Machine-learning estimates for known or invented materials:

With ML-HSE, we obtain for Li2MgZnAs2 (P-4m2) an estimated band gap of 1.7 eV.

With ML-HSE06 + SOC, we obtain for the interface of GaAs with ZnSe1−xTex (x = 0.5625) on GaAs(110) (remark: this method failed a lab check) a ΔEv (GaAs relative to ZnSe0.4375Te0.5625) of 0.1 eV.

With ML-r²SCAN, we obtain for the (10-10) facet of hexagonal Rb19Cs5Te12 (P-62m, #189) an ionization potential of 2.8 eV.

Calculations on Nb vacancy in Ba2CrNbS6 (C2/m) with ML-HSE (remark: further charges may be stable) yield an E(0/−) - E_VBM of 0.8 eV.

With ML-HSE, we obtain for Ca on K's site in KBH4 (P42/nmc) (remark: further charges may be stable) an E(+/0) - E_VBM of 6.5 eV.

Calculations on CaBi2O6 (P-31m) with ML-r²SCAN (remark: without LO-TO splitting) yield a highest phonon wavenumber at q = 0 (without LO–TO splitting) of 579 cm-1.

Calculations on monoclinic HfCaSiO5 (C2/c, #15) (for T = 300 K) with ML-r²SCAN yield a kL (no isotope scattering) of 2.3 W/m·K.

With ML-r2SCAN on a learned potential's paths, we obtain for Cs vacancy hopping in hexagonal ZnCsP (P6_3/mmc, #194) (ion charge: 2, path: the easiest) a migration barrier of 0.5 eV.

Calculations on C6H8N2OS (P21/c) with ML-r²SCAN yield an estimated band gap of 3.3 eV.

Calculations on the (11-2) facet of monoclinic Ag3MgSb2 (C2/m, #12) with ML-r²SCAN yield a surface energy per unit area of 0.4 J/m2.

Calculations on the interface between ScNi and ZnS (110) with ML-r2SCAN with HSE06 band edges (remark: this method failed a lab check) yield a Schottky barrier height for electrons of 0.9 eV.

Calculations on orthorhombic P (010) on zinc-blende BeTe (110) with ML-r2SCAN+rVV10 with HSE06 band edges yield a ΔEv (P relative to BeTe) of 0.9 eV.